These calculated values have been blurred a little, so none is exact

Compound & System & Theory & Remark & Result \\
\hline
SrTiO3 & S substituting O and migrating via a O vacancy, q = +2, tetragonal & approximate HSE06 & - & migration barrier (in all three dimensions) 1.32 eV \\
cubic diamond (C) & 1NN complex of a vacant C site with the B-on-C substitution & approximate HSE06 & - & binding energy for B_C(-1) + v_C(+1) → B_C–v_C(0) 2.64 eV \\
m-ZrO2 & substitutional F on the O sublattice next to Ga at a Zr site & approximate HSE06 & the host may rearrange around F_O–Ga_Zr(+2) & ε(+2/+1) referenced to the valence band edge 0.46 eV \\
monoclinic Ga2O3 & nearest-neighbor pair of a Li_i interstitial and Zn substituting for Ga & approximate HSE06 & - & location of ε(+1/0) above the valence band edge 0.22 eV \\
orthorhombic NiSi & interstitial F atom & approximate r2SCAN & - & energy barrier for diffusion (excluding formation) (along [0 1 0]) 0.81 eV \\
monoclinic HfO2 & In on Hf's site next to Sn on Hf's site & approximate HSE06 & the host may rearrange around In_Hf–Sn_Hf(+1); the host may rearrange around In_Hf(+1) & energy released by the reaction In_Hf(+1) + Sn_Hf(0) → In_Hf–Sn_Hf(+1) 0.32 eV \\
cubic Y2O3 & complex of germanium replacing an yttrium atom and germanium on the yttrium site & approximate HSE06 & some electrons of Ge_Y–Ge_Y(-4) may be the host's own; the host may rearrange around Ge_Y–Ge_Y(-4); some electrons of Ge_Y(-2) may be the host's own & pair binding energy at total charge -4 -0.48 eV \\
crystalline InGaZnO4, with Ga and Zn ordered in rows & In monovacancy with substitutional Mg on the Zn site as its nearest neighbour & approximate HSE06 & the host may rearrange around Mg_Zn–v_In(0); Mg_Zn–v_In can rearrange into a lower defect; the host may rearrange around v_In(0) & binding energy (positive if they attract) (between neutral defects) -0.31 eV \\